Rough figures, taken from calculations and perturbed at random

approximate HSE06 gives Al on Si's site next to C on Si's site in silicon a charge-neutral pair binding energy of 0.14 eV. approximate HSE06 predicts that a complex of a germanium atom occupying a silicon site and phosphorus in place of one silicon atom in α-quartz SiO2 (remark: the host may rearrange around Ge_Si–P_Si(-1)) has a binding energy (positive if they attract) (Fermi level at the conduction band's bottom) of 0.16 eV. approximate HSE06 gives a complex of the N_i defect and the O-on-C substitution at nearest-neighbour separation in 4H-SiC (remark: O_C–N_i(0) can rearrange into a lower defect; O_C–N_i can rearrange into a lower defect; N_i can rearrange into a lower defect) a binding energy (positive if they attract) (between neutral defects) of 3.02 eV. approximate HSE06 predicts that a vacant O site immediately neighbouring Ga on the Zr sublattice in monoclinic ZrO2 has a binding energy (positive if they attract) (Ga_Zr(-1) + v_O(+2) → Ga_Zr–v_O(+1)) of 0.82 eV. approximate HSE06 gives the first-neighbour pair formed by the V_N defect and a single Zn atom replacing Ga in wurtzite GaN an energy released by the reaction Zn_Ga(-1) + v_N(+1) → Zn_Ga–v_N(0) of 1.15 eV. approximate HSE06 gives a C atom occupying an O site paired with N in place of one O atom in m-HfO2 (remark: a level of C_O–N_O may be missing) a charge-conserving binding energy for C_O(+2) + N_O(-1) → C_O–N_O(+1) of 2.2 eV. approximate HSE06 predicts that Cd replacing a Ga atom paired with a Si_Ga substitution in zinc-blende GaP has a binding energy (positive if they attract) (Cd_Ga(-1) + Si_Ga(+1) → Cd_Ga–Si_Ga(0)) of 0.04 eV. approximate HSE06 gives the Zn_Cu-Zn_Cu complex in cuprite Cu2O (remark: the host may rearrange around Zn_Cu–Zn_Cu(-1)) an energy lowering upon pairing, Zn_Cu(-1) + Zn_Cu(0) → Zn_Cu–Zn_Cu(-1) of 1.18 eV. approximate HSE06 gives substitutional C on the N site in the first coordination shell of B substituting for Si in β-Si3N4 a binding energy of the 0 complex of 1.03 eV.